compound; symmetry; theory; bulk modulus B0 [GPa]
LiGd₂TaO₆; P2₁/c; ML-r2SCAN; 126
Ba₂NdMoO₆; P1̄; ML-r²SCAN+U; 133
RhPd₄Pt; C2/m; ML-r2SCAN; 203
YZr3Zn12Au; R3m; ML-r2SCAN; 111
BaHf₃ZnO₈; P3̄; ML-r2SCAN; 116
GaZr2SbO8; Immm; ML-r2SCAN; 214
ordered AgBr₁.₅Cl₀.₅; Pm; ML-r²SCAN+rVV10; 23.2
Dy₃MgSbO₇; Cmc2₁; ML-r²SCAN+rVV10; 115
ZnNi3; P63/mmc; ML-PBEsol; 200
InGa2Sn3; Pn-3m; ML-r2SCAN; 47.7
AlMn₂O₅; Pbam; ML-r2SCAN; 191
Y₅Sc₂Cd₁₀Pd₄Ru; Cmmm; ML-r2SCAN; 81